# Values estimated by a neural network (not simulated directly)

When FeCoGe2 [P-31m] is calculated with ML-DFT-r2SCAN, the shear modulus is 72 GPa.
When an aluminum atom occupying a tin lattice site in zinc tin oxide (Zn2SnO4) [Imma] (in the growth that favours it most) is calculated with ML-r²SCAN with HSE06 band edges (remark: further charges may be stable), the formation energy with Fermi level in mid gap is 1.16 eV.